tantalum platinum carbide Ta4PtC2 (No. 63), (021) slab
functional: ML-DFT (r2SCAN)
work function φ: 3.93 eV

Al(100) [Fm-3m]/FeP2(010) [Pnnm] contact
functional: ML-r2SCAN+rVV10 with HSE06 band edges
remark: this method failed a lab check
n-type SBH: 0.27 eV

Hf4ZrN4 (I4/m)
functional: ML-DFT (r2SCAN)
plasma frequency: 4.23 eV

La2Si3GeIr3Pd (No. 139), pair of Ir_Si and Si_Ir antisite defects, charge: 0
functional: ML-DFT (r2SCAN)
formation energy of a close antisite pair: 1.86 eV

Ca4Mg3FePd8O24 (No. 1)
functional: ML-r2SCAN+U
bulk modulus B: 132 GPa

Ge2Sc2O7 deposited on Si
functional: ML-r2SCAN with hybrid band edges
remark: a learned potential made the glass; this method failed a lab check
electron injection barrier: 1.07 eV

CdAl4Sb4Se (No. 82), (101) slab
functional: ML-r2SCAN+rVV10
γ_surf: 0.72 J m⁻²

La3Se4 (I-43d), La and Se on each other's sites, charge: 0
functional: ML-r2SCAN+rVV10
formation energy of a close antisite pair: 6.18 eV

zinc nickel tin antimonide Zn9Ni8Sn3Sb4 (No. 194)
functional: ML-DFT (r2SCAN)
plasma frequency: 3.92 eV

LiInS2 (Pa-3)
functional: ML-hybrid DFT (HSE06)
ε_∞: 5.02

HfZn2Ge3O10 (No. 11)
functional: an ML model of an optimally tuned hybrid with spin-orbit coupling
estimated energy band gap: 5.73 eV

lanthanum gold gallium selenide La2AuGaSe5 (No. 36), (110) slab, from the bulk band edges
functional: ML-r2SCAN+rVV10
E_vac − E_VBM: 5.29 eV